According to ML-r2SCAN+U, Cr₂O₁₄P₄Sr (#2) has a mean electron effective mass of 4.2 m_e.
At the ML-DFT-r2SCAN level, Mg₂O₆TeZn (#146) shows a mean electron effective mass of 0.37 m_e.
According to ML-DFT-r2SCAN, BBiLuO₆Y (#1) has a mean electron effective mass of 1.05 m_e.
At the ML-DFT-r2SCAN level, Cl₅O₆Si₂Y₃ (#12) shows a mean electron effective mass of 1.80 m_e.
At the ML-HSE06 with spin-orbit coupling where it matters, over all directions level, Gd₁₂O₂₀Si (#197) shows a mean electron effective mass of 1.64 m_e.
At the ML-r2SCAN+U level, Cr₅LiO₂₄Si₈ (#2) shows a mean electron effective mass of 13.9 m_e.
According to ML-r2SCAN, without spin-orbit coupling, over all directions, O₅PbSiSr (#15) has a mean electron effective mass of 0.48 m_e.
At the ML-r2SCAN+rVV10 level, AgGaSeTe (#24) shows a mean electron effective mass of 0.096 m_e.
According to ML-r2SCAN+U, HKO₁₂Sc₂Se₄ (#3) has a mean electron effective mass of 4.9 m_e.
According to ML-DFT-r2SCAN, HInO₈Rb₅Si₂ (#12) has a mean electron effective mass of 2.00 m_e.
At the ML-r2SCAN+rVV10, without spin-orbit coupling, over all directions level, BLiRb₂S₃ (#5) shows a mean electron effective mass of 1.96 m_e.
At the ML-DFT-r2SCAN level, YVO4 (Cmcm) shows a mean electron effective mass of 1.36 m_e.
At the ML-r2SCAN+rVV10 level, Cl₆HfHg₃Te₂ (#14) shows a mean electron effective mass of 0.87 m_e.
At the ML-r2SCAN+rVV10 level, Cs₃FO (#62) shows a mean electron effective mass of 0.44 m_e.
At the ML-r2SCAN+rVV10 level, Br₃RbSr (#148) shows a mean electron effective mass of 0.39 m_e.
According to ML-DFT-r2SCAN, Ag3RhF6 (P21/c) has a mean electron effective mass of 0.56 m_e.
According to ML-r2SCAN+rVV10, LiPu₂RbS₄ (#63) has a mean electron effective mass of 4.1 m_e.
At the ML-r2SCAN+rVV10 level, AgNbO₅Ti (#2) shows a mean electron effective mass of 1.66 m_e.
According to ML-DFT-r2SCAN, Rb₃SSe₂ (#64) has a mean electron effective mass of 0.77 m_e.
At the ML-r2SCAN+rVV10 level, C₁₆H₁₀SrN₄O₂ (#2) shows a mean electron effective mass of 6.3 m_e.
At the ML-r2SCAN+U level, MnO₂₄Ti₄V₆ (#148) shows a mean electron effective mass of 3.3 m_e.
According to ML-DFT-r2SCAN, Co₆F₃₁In₉LuNa (#2) has a mean electron effective mass of 2.32 m_e.
At the ML-DFT-r2SCAN level, C₃H₆BiN₉O (#14) shows a mean electron effective mass of 2.8 m_e.
At the ML-DFT-r2SCAN level, InN₂Y (#62) shows a mean electron effective mass of 0.231 m_e.
According to ML-DFT-r2SCAN, B₂Ba₂S₆Zn (#160) has a mean electron effective mass of 0.90 m_e.
At the ML-r2SCAN+rVV10 level, C30H24Mo4Sr6Ni2O14 (P-1) shows a mean electron effective mass of 9.7 m_e.
According to ML-r2SCAN+rVV10, As₂CsCuK₄ (#4) has a mean electron effective mass of 0.276 m_e.
At the ML-DFT-r2SCAN level, AgAsLiO₆P (#28) shows a mean electron effective mass of 0.56 m_e.
According to ML-DFT-r2SCAN, I₂O₇PdSr (#74) has a mean electron effective mass of 2.03 m_e.
At the ML-DFT-r2SCAN level, CaCd2O3 (P-3m1) shows a mean electron effective mass of 0.251 m_e.
At the ML-DFT-r2SCAN level, LiMo₂O₈Y (#164) shows a mean electron effective mass of 2.16 m_e.
At the ML-DFT-r2SCAN level, AgBr₆KSn (#149) shows a mean electron effective mass of 0.75 m_e.